Estimates, from a fitted model

For each compound: ML-estimated high-frequency relative permittivity; ML-estimated linear expansion coefficient [ppm/K]; ML-estimated average atomic volume [Å³]; ML-estimated band gap energy [eV]
RuTe1.33S0.57 (Pa-3): 16.2 8.6 19.61 0.58
Ba₄P₂Te: 7.8 15.0 36.6 1.20
Al₂Hf₃O₉: 3.90 5.5 10.99 6.03
InLaO₄Sr: 4.12 10.7 15.03 4.35
Al₃Ce₉Mg₉S₂Se₂₅: 5.7 11.7 24.7 2.31
BaBrCl: 3.22 29.5 31.3 6.85
Ga₀.₀₁₆Fe₀.₃₀₄Sn₂Te₄ (C2/m): 23.3 16.3 30.8 0.36
P₂PdS₄ (C2/c): 6.6 16.3 21.8 1.95
Br₁₀CTm₂: 3.48 28.3 32.9 3.86
I₄Tc: 7.0 29.7 36.9 0.91
Cd₂S₅Sb₂: 8.5 14.5 23.7 1.88
F₆Se: 1.92 35.3 14.77 6.77
Au₂FeS₄: 11.0 12.9 20.3 0.91
Zn0.08Mg1.92Si: 13.9 13.4 21.3 0.88
Bi₂F₁₇In₃Li₂: 2.56 19.5 13.59 4.92
B₀.₉₈Ga₀.₀₂: 8.6 6.3 7.65 1.82